Estimated by a model fitted to DFT

* P-3m1 Sb2Te(0001) on P6/mmm YGa2(0001): ML-predicted r2SCAN+rVV10 work of separation 2.2 J/m²
* Pd(111)/MgB₉N(0001) stack: ML-predicted r2SCAN+rVV10 (remark: this method failed a lab check: work of separation) work of separation 4.4 J/m²
* TlBr(110)/LaNbO₄(110) stack: ML-predicted r2SCAN+rVV10 work of separation 0.7 J/m²
* CaTi₂O₄(001)/Cu₃Au(110) stack: ML-predicted r2SCAN+rVV10 work of separation 1.5 J/m²
* BP(110)/CaMgC₂O₆(101̄1) stack: ML-predicted r2SCAN+rVV10 work of separation 0.4 J/m²
* C2 Ni5Ge3(110) on Fm-3m Ir2P(110): ML-predicted r2SCAN+rVV10 work of separation 3.2 J/m²
* Sr₂Ge(010)/GaPO₄(0001) stack: ML-predicted r2SCAN+rVV10 work of separation 2.8 J/m²
* Aea2 Si2CN4(100) on Fm-3m SrTe(100): ML-predicted r2SCAN+rVV10 work of separation 0.7 J/m²
* P63/mmc Ti(10-10) on Pnma IrGe(001): ML-predicted r2SCAN+rVV10 work of separation 4.6 J/m²
* F-43m AlSb(110) on I4/mmm Na3PaF8(110): ML-predicted r2SCAN+rVV10 work of separation 0.6 J/m²
* LaS(100)/TiAl₃(112) stack: ML-predicted r2SCAN+rVV10 work of separation 1.4 J/m²
* ScSi(010)/Y₆WO₁₂(112̄0) stack: ML-predicted r2SCAN+rVV10 (remark: this method failed a lab check: work of separation) work of separation 1.2 J/m²
* ZrSe₃(001)/SiO₂(110) [I4̄2d] stack: ML-predicted r2SCAN+rVV10 work of separation 0.3 J/m²
* Fd-3m LaPt2(111) on Fd-3m LuIr2(111): ML-predicted r2SCAN+rVV10 work of separation 4.3 J/m²
* Mg(101̄0)/TaB₂(101̄1) stack: ML-predicted r2SCAN+rVV10 work of separation 1.8 J/m²
* ε-TaN-type TaN(101̄1)/Ga(010) interface: ML-predicted r2SCAN+rVV10 (remark: this method has passed no lab check, and failed one on pairs that react) work of separation 2.2 J/m²
* ThS₂(011)/Ge(110) stack: ML-predicted r2SCAN+rVV10 work of separation 1.1 J/m²
* Pm-3m CuAu3(100) on P-6m2 NbN(10-11): ML-predicted r2SCAN+rVV10 work of separation 3.3 J/m²
* P63mc MgTe(10-10) on Cmcm InI(010): ML-predicted r2SCAN+rVV10 work of separation 0.3 J/m²
* Sn-terminated SrSnO₃(010)/NiAl(110) interface: ML-predicted r2SCAN+rVV10 (remark: this method failed a lab check: a work of adhesion's change between two substrates) work of separation 2 J/m²
* tetragonal BaTiO₃(210)/CaCl₂(110) stack: ML-predicted r2SCAN+rVV10 work of separation 1 J/m²
* KCl(110)/Ta(110) interface: ML-predicted r2SCAN+rVV10 (remark: this method failed a lab check: a work of adhesion's change between two substrates) work of separation 0.6 J/m²
* LaRh₂(111)/SiC₂N₄(111) stack: ML-predicted r2SCAN+rVV10 (remark: this method failed a lab check: work of separation) work of separation 1.8 J/m²
* HfN(100)/Cs₂P₃(001) stack: ML-predicted r2SCAN+rVV10 (remark: this method failed a lab check: work of separation) work of separation 0.3 J/m²